{"formula": "GaCrF₅", "sg": "No. 71", "xc": "ML-r²SCAN+U and HSE06", "highest polar longitudinal frequency [cm-1]": 695}